Estimated by a model fitted to DFT

compound & symmetry & system & theory & remark & result \\
\hline
4H-silicon carbide & - & V$_\text{Si}$-mediated Bi$_\text{Si}$ diffusion, +2 charge state & surrogate r²SCAN & - & migration barrier 6.32 eV \\
zincite (zinc oxide) & - & Ca atom occupying a Zn lattice site adjacent to interstitial vanadium & surrogate HSE06 & - & E$_{bind}$ for Fermi level at the valence band maximum (positive = bound) 0.1 eV \\
hexagonal gallium nitride & - & Lu$_\text{Ga}$-Nb$_\text{Ga}$ pair & ML-predicted HSE06 & shallow levels aren't counted & (1+/2+) thermodynamic transition level above the valence band edge 2.08 eV \\
cuprous oxide & No. 224 & Sn$_\text{Cu}$-Li$_\text{i}$ pair & ML-predicted HSE06 & - & E$_{bind}$ for Sn$_\text{Cu}^{1+}$ + Li$_\text{i}^{1+}$ -> (Sn$_\text{Cu}$-Li$_\text{i}$)$^{2+}$ (positive = bound) -0.53 eV \\
AlAs & F-43m & S migration by the vacancy mechanism, zinc-blende, on As's site, paired with a vacancy of As, charge 0 & ML-estimated HSE06 & - & migration barrier 2.54 eV \\
disilicon dinitride oxide & No. 36 & Y$_\text{Si}$-Y$_\text{Si}$ pair & surrogate HSE06 & - & E$_{bind}$ for Fermi level in the middle of the gap (positive = bound) -0.53 eV \\
monoclinic hafnium oxide & - & Ca$_\text{Hf}$-Se$_\text{O}$ pair & surrogate HSE06 & - & E$_{bind}$ for Ca$_\text{Hf}^{2-}$ + Se$_\text{O}^{2+}$ -> (Ca$_\text{Hf}$-Se$_\text{O}$)$^{0}$ (positive = bound) 1.7 eV \\
rhombohedral lanthanum aluminate & - & Ga$_\text{i}$ migration, +1 charge state & ML-estimated r²SCAN & - & migration barrier 1.05 eV \\
rutile tin dioxide & No. 136 & Zn atom occupying a Sn lattice site adjacent to interstitial vanadium & ML-predicted HSE06 & - & E$_{bind}$ for Zn$_\text{Sn}^{1-}$ + vanadium$_\text{i}^{3+}$ -> (Zn$_\text{Sn}$-vanadium$_\text{i}$)$^{2+}$ (positive = bound) 2.8 eV \\
α-quartz germanium dioxide & - & N$_\text{i}$ migration, neutral & surrogate r²SCAN & - & migration barrier 1.39 eV \\
MgO & Fm-3m & Hf on Mg's site next to Re on Mg's site & ML-HSE06 & - & E$_{bind}$ for Hf$_\text{Mg}^{2+}$ + Re$_\text{Mg}^{0}$ -> (Hf$_\text{Mg}$-Re$_\text{Mg}$)$^{2+}$ (positive = bound) 0.31 eV \\
zircon-type ZrSiO$_{4}$ & - & S$_\text{i}$ migration, -2 charge state & ML-estimated r²SCAN & - & migration barrier 0.38 eV \\
monoclinic zirconia & - & F$_\text{O}$-N$_\text{i}$ pair & ML-HSE06 & - & E$_{bind}$ for neutral pair from neutral constituents (positive = bound) 3 eV \\
ordered Hf$_{0.5}$Zr$_{0.5}$O$_{2}$ & No. 7 & B$_\text{Zr}$-Ba$_\text{Hf}$ pair, chemically ordered alloy & ML-predicted HSE06 & shallow levels aren't counted & (1-/0) thermodynamic transition level above the valence band edge 1.11 eV \\
hexagonal lanthanum oxide & - & Fe$_\text{La}$-Zr$_\text{La}$ pair & surrogate HSE06 & - & E$_{bind}$ for Fermi level at the conduction band minimum (positive = bound) 0.23 eV \\
zinc-blende InP & F-43m & Ta on In's site next to interstitial Cl & ML-HSE06 & shallow levels aren't counted & (1-/0) thermodynamic transition level above the valence band edge 1.32 eV \\
CuAu-I ordered InGaAs2 & P-4m2 & interstitial Na next to interstitial Na, an ordered alloy & ML-estimated HSE06 & - & E$_{bind}$ for neutral pair from neutral constituents (positive = bound) -0.27 eV \\
bixbyite indium oxide & No. 206 & Be$_\text{In}$-C$_\text{O}$ pair & estimated HSE06 & - & E$_{bind}$ for Be$_\text{In}^{1-}$ + C$_\text{O}^{4+}$ -> (Be$_\text{In}$-C$_\text{O}$)$^{3+}$ (positive = bound) 3.05 eV \\
Co & P63/mmc & N migration by the vacancy mechanism, hcp, on Co's site, paired with a vacancy of Co & ML-estimated r²SCAN & - & migration barrier 0.95 eV \\
hafnon (hafnium silicate) & - & Si$_\text{Hf}$-Ni$_\text{i}$ pair & ML-predicted HSE06 & shallow levels aren't counted & (2+/3+) thermodynamic transition level above the valence band edge 1.11 eV \\
alpha-alumina & No. 167 & As$_\text{O}$-Sn$_\text{Al}$ pair & ML-predicted HSE06 & shallow levels aren't counted & (2-/0) thermodynamic transition level above the valence band edge 6.33 eV \\
zinc-blende cadmium telluride & No. 216 & Br$_\text{Te}$-W$_\text{Cd}$ pair & estimated HSE06 & shallow levels aren't counted & (0/1+) thermodynamic transition level above the valence band edge 1.47 eV \\
diamond cubic Si & Fd-3m & interstitial Co next to interstitial O & ML-predicted HSE06 & - & E$_{bind}$ for Co$_\text{i}^{0}$ + O$_\text{i}^{0}$ -> (Co$_\text{i}$-O$_\text{i}$)$^{0}$ (positive = bound) 0.39 eV \\
diamond-cubic Ge & Fd-3m & Ag on Ge's site next to P on Ge's site & ML-estimated HSE06 & - & E$_{bind}$ for Fermi level at the valence band maximum (positive = bound) 0.67 eV \\